A fitted model's guesses for materials that may not exist.

We ran ML-r²SCAN on Hf6Al6ZnTc2W3 (I4mm) and found that its plasma frequency is 2.42 eV. We ran ML-r²SCAN on HfAu8Zn2 (C2/m) and found that its plasma frequency is 4.38 eV. When Sc10Sr3As3 (P-62m) is calculated with ML-r²SCAN, the plasma frequency is 1.40 eV. We ran ML-r²SCAN on HfAl8Ni4H2Pd3 (Cm) and found that its plasma frequency is 4.04 eV. When La2Pt6Si (R-3m) is calculated with ML-r²SCAN, the plasma frequency is 3.71 eV. We ran ML-r²SCAN on Y2RuPdC (P4/mmm) and found that its plasma frequency is 4.81 eV. When Co2BeB3 (Imm2) is calculated with ML-r²SCAN, the plasma energy in r2SCAN is 3.66 eV. When SrY4Zn5 (Cmmm) is calculated with ML-r²SCAN, the plasma frequency is 3.35 eV. We ran ML-r²SCAN on SrIrPdSn2 (P4/nmm) and found that its plasma frequency is 4.16 eV. We ran ML-r²SCAN on Al3Se2S2 (I-42m) and found that its plasma frequency is 3.11 eV. We ran ML-r²SCAN on PMg2 (Pmmn) and found that its plasma frequency is 2.94 eV. When Fe5CoGaGe (Amm2) is calculated with ML-r²SCAN, the plasma frequency is 4.61 eV.